crystal & symmetry & theory & CBM effective mass [m_0] \\
\hline
LiTl3Zr2S6 & C2/m & ML-r2SCAN & 1.02 \\
C12H14N2OS & #157 & ML-r²SCAN+rVV10 & 4.6 \\
ordered Rb0.5Na0.5Hf2FeF11 & #14 & ML-r²SCAN+U & 26.3 \\
Sr4Ge3AmO12 & #22 & ML-r²SCAN+U & 14.8 \\
PaRbCl5 & #15 & ML-r²SCAN+rVV10 & 20.1 \\
ordered Na2Si0.25Ge0.75Te2.25S0.75 & #12 & ML-r²SCAN+rVV10 & 0.62 \\
V3HfRa4O12 & #5 & ML-r²SCAN+U & 5.3 \\
YCuCaSeS2 & #38 & ML-r2SCAN & 0.61 \\